Estimated by a model fitted to DFT

When the tin disulfide (0001)/tetragonal lead titanate (210) interface is calculated with ML-estimated r²SCAN+rVV10, the W_sep is 0.3 J/m^2.
We ran ML-estimated r²SCAN+rVV10 on the HfSiS(001)/titanium monosilicide (210) interface and found that its W_sep is 1 J/m^2.
When the titanium disilicide (021) (Cmcm)/palladium(111) interface is calculated with ML-estimated r²SCAN+rVV10, the W_sep is 4.3 J/m^2.
We ran ML-estimated r²SCAN+rVV10 on the silver(110)/barium orthostannate (001) interface (remark: this method failed a lab check: work of separation) and found that its W_sep is 0.9 J/m^2.
We ran ML-estimated r²SCAN+rVV10 on the Li2PdO2(011)/tin dioxide (101) interface and found that its W_sep is 1.5 J/m^2.
When Pm-3m MgPd(111) on C2/m CuAl(001) is calculated with ML-estimated r²SCAN+rVV10, the W_sep is 3.1 J/m^2.
We ran ML-estimated r²SCAN+rVV10 on the TiRe(100)/Ti5Al2C3(0001) interface and found that its W_sep is 5.1 J/m^2.
We ran ML-estimated r²SCAN+rVV10 on the YPt3(111)/copper(100) interface and found that its W_sep is 3.5 J/m^2.
When the zirconium carbide (100)/zinc oxide (10-10) interface is calculated with ML-estimated r²SCAN+rVV10 (remark: this method failed a lab check: work of separation), the W_sep is 1.7 J/m^2.
When lanthanum(001) on corundum-type alumina(11−20) is calculated with ML-estimated r²SCAN+rVV10 (remark: this method failed a lab check: a work of adhesion's change between two substrates), the W_sep is 1.4 J/m^2.
We ran ML-estimated r²SCAN+rVV10 on La(001) on Mo2N(001) (anti-anatase structure) (remark: this method has passed no lab check, and failed one on pairs that react) and found that its W_sep is 2.5 J/m^2.
We ran ML-estimated r²SCAN+rVV10 on Fm-3m ScS(100) on P2/c MgWO4(110) (remark: this method failed a lab check: work of separation) and found that its W_sep is 1.1 J/m^2.
We ran ML-estimated r²SCAN+rVV10 on I41/amd Zr9S2(001) on Pm-3m ZrRu(100) and found that its W_sep is 4.7 J/m^2.
We ran ML-estimated r²SCAN+rVV10 on bismuth(0001) on Si-terminated trimolybdenum silicide (110) (remark: this method has passed no lab check, and failed one on pairs that react) and found that its W_sep is 1 J/m^2.
When the Ti2AlC(0001)/copper selenophosphate (110) interface is calculated with ML-estimated r²SCAN+rVV10 (remark: this method failed a lab check: work of separation), the W_sep is 3.4 J/m^2.
We ran ML-estimated r²SCAN+rVV10 on the lanthanum bismuthide (100)/magnesium stannide (110) interface (remark: this method failed a lab check: work of separation) and found that its W_sep is 1.1 J/m^2.